ML-r2SCAN+U predicts that a neutral Ca monovacancy in CrCdCa2O6 (#2) (Ca-rich) has a defect formation enthalpy ΔH_f of 9.03 eV.

ML-r2SCAN meta-GGA gives BiLaO3 (#15) an electron effective mass of 0.96 m_0.

ML-r2SCAN meta-GGA predicts that CaBiZnVO6 (Ama2) (remark: without LO-TO splitting) has a highest optical phonon frequency at Γ of 906 cm⁻¹.

ML-r2SCAN+U predicts that ZrCu3N6 (#1) has a ΔE_f of -0.11 eV/atom.